Estimated by a model fitted to DFT

{"formula": "monoclinic HfO2", "sg": "P21/c", "case": "Ca_Hf-Re_Hf pair", "xc": "estimated HSE06", "pair binding energy (Ca_Hf(-2) + Re_Hf(+2) → Ca_Hf–Re_Hf(0)) [eV]": 1.14}